# Machine-learning estimates for known or invented materials (not first-principles results)

## BePbMnSe3 (space group Cmcm)
ML-r2SCAN+rVV10 results
remark: without LO-TO splitting
highest Γ-point phonon frequency: 523 cm-1

## CuV(AsO4)2 (space group Pmmm)
ML-DFT-r2SCAN results
remark: without LO-TO splitting
highest Γ-point phonon frequency: 933 cm-1

## K2AgAlAs2 (space group Ibam)
ML-r2SCAN+rVV10 results
remark: without LO-TO splitting
highest Γ-point phonon frequency: 326 cm-1

## Ca6TeS5 (space group C2)
ML-r2SCAN+rVV10 results
remark: without LO-TO splitting
highest Γ-point phonon frequency: 287 cm-1

## Rb16Na4TlBiAs6 (space group P212121)
ML-r2SCAN+rVV10 results
remark: without LO-TO splitting
highest Γ-point phonon frequency: 198 cm-1

## RbAuF4 (space group P3221)
ML-DFT-r2SCAN results
remark: without LO-TO splitting
highest Γ-point phonon frequency: 585 cm-1

## Ta3Nb2Cr5Ni10O30 (space group C2/c)
ML-r2SCAN+U results
remark: without LO-TO splitting
highest Γ-point phonon frequency: 810 cm-1

## ZnAl2Te4 (space group Pmn21)
ML-DFT-r2SCAN results
remark: without LO-TO splitting
highest Γ-point phonon frequency: 348 cm-1

## Cs6Ni3Sb2P4 (space group Cmcm)
ML-r2SCAN+rVV10 results
remark: without LO-TO splitting
highest Γ-point phonon frequency: 439 cm-1

## Hf2Se5S10F (space group Cm)
ML-r2SCAN+rVV10 results
remark: without LO-TO splitting
highest Γ-point phonon frequency: 526 cm-1

## Mg3Hg(SO4)4 (space group P-4m2)
ML-r2SCANh results
remark: without LO-TO splitting
highest Γ-point phonon frequency: 1270 cm-1

## BeCdSn2P4 (space group P4/mbm)
ML-DFT-r2SCAN results
remark: without LO-TO splitting
highest Γ-point phonon frequency: 526 cm-1

## BaGa2GeO6 (space group P1)
ML-r2SCANh results
remark: without LO-TO splitting
highest Γ-point phonon frequency: 854 cm-1

## D1a WNi4
ML-DFT-r2SCAN results
remark: without LO-TO splitting
highest Γ-point phonon frequency: 269 cm-1

## TaCo3 (space group P-6m2)
ML-DFT-r2SCAN results
remark: without LO-TO splitting
highest Γ-point phonon frequency: 278 cm-1

## BaAgCrSe3 (space group P21/m)
ML-DFT-r2SCAN results
remark: without LO-TO splitting
highest Γ-point phonon frequency: 243 cm-1